Calculated results with some random noise added

approximate HSE06 run on monoclinic HfO2, complex of Sr at a site normally held by Hf and F at a site normally held by O at nearest-neighbour separation (remark: at or just beyond a band edge in HSE06) finished: -1/-2 thermodynamic level (from VBM) = 5.66 eV